Estimated by a model fitted to DFT

At the estimated r2SCAN+rVV10 level, the Zr(0001) [P6_3/mmc]/YMg(100) [Pm-3m] interface shows a work of separation W_sep of 2.49 J/m2. At the estimated r2SCAN+rVV10 level, Fm-3m CoSi2(111) on R-3m NaHoS2(0001) (remark: this method failed a lab check: work of separation) shows a work of separation W_sep of 0.67 J/m2. At the estimated r2SCAN+rVV10 level, the PdTe(10-10) [P6_3/mmc]/TiSi2(010) [Fddd] interface shows a work of separation W_sep of 2.05 J/m2. At the estimated r2SCAN+rVV10 level, the Ta5B6(010) [Cmmm]/PdGa(100) [P2_13] interface shows a work of separation W_sep of 3.34 J/m2. At the estimated r2SCAN+rVV10 level, Al(001) on Y2SiO5(001) (X2 oxyorthosilicate structure) (remark: this method failed a lab check: a work of adhesion's change between two substrates) shows a work of separation W_sep of 0.91 J/m2. At the estimated r2SCAN+rVV10 level, the ThIr5(11-21) [P6/mmm]/Nb3B2(110) [P4/mbm] interface shows a work of separation W_sep of 5.31 J/m2. At the estimated r2SCAN+rVV10 level, rock salt-structured HfC(110) with an Ir(001) overlayer (remark: this method has passed no lab check, and failed one on pairs that react) shows a work of separation W_sep of 5.51 J/m2. At the estimated r2SCAN+rVV10 level, the RuO2(101) [P4_2/mnm]/PtSb(10-10) [P6_3/mmc] interface shows a work of separation W_sep of 0.85 J/m2. According to estimated r2SCAN+rVV10, sinoite-structured Si2N2O(110) with a Ni(111) overlayer (remark: this method failed its lab check) has a work of separation W_sep of 2.12 J/m2. At the estimated r2SCAN+rVV10 level, Immm Nb3B4(001) on P4/mbm YB4(001) shows a work of separation W_sep of 4.98 J/m2. According to estimated r2SCAN+rVV10, the CaMg2As2(10-11) [P-3m1]/TlSbTe2(0001) [R-3m] interface has a work of separation W_sep of 0.4 J/m2. According to estimated r2SCAN+rVV10, the Pt(111) [Fm-3m]/FeNi3(111) [Pm-3m] interface has a work of separation W_sep of 4.56 J/m2. At the estimated r2SCAN+rVV10 level, the Sb2Te(0001) [P-3m1]/CuS(0001) [P6_3/mmc] interface shows a work of separation W_sep of 0.75 J/m2. At the estimated r2SCAN+rVV10 level, the Rh2P(111) [Fm-3m]/BaZnOS(110) [Cmcm] interface (remark: this method failed a lab check: work of separation) shows a work of separation W_sep of 1.31 J/m2. At the estimated r2SCAN+rVV10 level, fluorite-structured SrF2(111) with an Au(001) overlayer (remark: this method failed a lab check: a work of adhesion's change between two substrates) shows a work of separation W_sep of 0.48 J/m2. At the estimated r2SCAN+rVV10 level, the PmPo(100) [Fm-3m]/Hf3Al3C5(0001) [P6_3/mmc] interface shows a work of separation W_sep of 1.57 J/m2. According to estimated r2SCAN+rVV10, P63/mmc Ho(0001) on Pnma TcP3(100) (remark: this method failed a lab check: work of separation) has a work of separation W_sep of 3.65 J/m2. According to estimated r2SCAN+rVV10, the Fe(100) [Im-3m]/TaSe3(001) [P2_1/m] interface has a work of separation W_sep of 1.94 J/m2. According to estimated r2SCAN+rVV10, R-3m Bi(01-15) on P6/mmm CoSn(0001) has a work of separation W_sep of 2 J/m2. At the estimated r2SCAN+rVV10 level, Pm-3n V3Si(100) on Pnma Ca2Si(100) (remark: this method failed a lab check: work of separation) shows a work of separation W_sep of 1.93 J/m2. At the estimated r2SCAN+rVV10 level, the NbN(10-11) [P-6m2]/Ba2Nb5O9(001) [P4/mmm] interface shows a work of separation W_sep of 2.32 J/m2. According to estimated r2SCAN+rVV10, the PtGe2(010) [Pnnm]/Zr2Ni(211) [I4/mcm] interface has a work of separation W_sep of 3.38 J/m2. At the estimated r2SCAN+rVV10 level, the Ag3PO4(110) [P-43n]/GaSb(110) [F-43m] interface shows a work of separation W_sep of 0.96 J/m2. According to estimated r2SCAN+rVV10, I41/amd WB(001) on P42/mnm MgH2(110) (remark: this method failed a lab check: work of separation) has a work of separation W_sep of 1.87 J/m2.